tetragonal Sr₄ZrAl₈P₁₂O₄₈ (P4/mmm), nickel substitutional on oxygen / ML-HSE06 (remark: further charges may be stable) / transition level above valence band (0/-1): 4.73 eV
amorphous Si87Sc7Al6 oxynitride with 6% N / ML-r2SCAN (remark: a learned potential made the glass) / formation energy: -2.83 eV/atom
hafnium monosilicide contact to InAlP₂(001) / ML-r2SCAN / interface energy: 0.60 J/m²
Mn6Fe2VC9 (C2/m), (101) surface / ML-r2SCAN / adsorption energy of O by r2SCAN: 0.13 eV
amorphous Si38Mg30Ti23La9 oxynitride with 17% N / ML-r2SCAN (remark: a learned potential made the glass) / predicted gap with tail states: 2.55 eV
Ti5Al3Cu2Si3Ge2 (P-6m2), Al and Ti on each other's sites, charge: 0 / ML-r2SCAN / energy to exchange two nearby atoms: 1.28 eV
SiO₂/HfO₂ (amorphous, oxide dipole layer with Sc/W = 50/50, Sc + W dose: 3.6×10¹⁴ atoms/cm²) / ML-r2SCAN (remark: a learned potential made the glass; this method failed a lab check; the HfO2 is largely crystalline) / threshold shift: -0.140 V
AuSbIrSe3 (I-4) / ML-r2SCAN / plasma frequency: 2.02 eV
monoclinic BAsO₃(001) (P2₁/c) / ML-r2SCAN / ionization energy: 6.63 eV
YGe on InP(001) / ML-r²SCAN with HSE06 band edges (remark: this method failed a lab check) / electron barrier: 0.11 eV
Fm-3m Au(110) on P63mc AlN(10-10) / ML-r²SCAN+rVV10 with HSE06 band edges (remark: this method failed a lab check) / electron barrier: 3.37 eV
cubic LaPd₃(110)/cubic gallium phosphide (110) interface / ML-r²SCAN+rVV10 (remark: this method failed a lab check) / work of separation: 2.28 J/m²
amorphous P53Al47 oxynitride with 37% N / ML-r²SCAN+rVV10 (remark: a learned potential made the glass) / density: 2.91 g/cm³
Rb4LiCl17 (P-1) / ML-r²SCAN and r²SCAN+rVV10 / static dielectric constant: 7.7
Pb(111) on InTaO4(010) (wolframite structure) / ML-r²SCAN+rVV10 with HSE06 band edges / electron barrier: 1.93 eV
glassy Si₀.₇₄Y₀.₁₈Ca₀.₀₈O₁.₈₃ / ML-r²SCAN with HSE06's shift (remark: a learned potential made the glass; this method failed a lab check) / predicted Tauc gap: 6.66 eV
tetragonal zinc tin phosphide (110) on top of hexagonal magnesium telluride (11-20) / ML-r²SCAN+rVV10 with HSE06 band edges / valence offset (film less substrate): 0.63 eV
monoclinic Ni₈Ag₇Ir₃O₂₂ (P2) / ML-r²SCAN+U / shear modulus: 44.1 GPa
BeZr on amorphous HfO2 with 2 O/nm² between them / ML-r2SCAN (remark: a learned potential made the glass; this method failed a lab check) / effective work function: 3.53 eV
orthorhombic TiOBr (titanium(III) oxybromide) (Pmmn), (001) surface plane / ML-r²SCAN+rVV10 / ionization energy: 5.44 eV
triclinic Ca₂₁Ce₄Mg₇N₂₄ (P-1) / ML-r2SCAN / hole mass: 4.5 m_e
orthorhombic Al₆VZr₅(101) (Cmmm) / ML-r2SCAN / surface energy: 1.75 J/m²
osmium dioxide contact to 3C-SiC(100) / ML-r²SCAN with HSE06 band edges (remark: this method failed a lab check) / electron barrier: 0.52 eV
monoclinic CaBi₂O₄(10-1) (C2/m), from the bulk band edges / ML-r2SCAN / ionization energy: 5.08 eV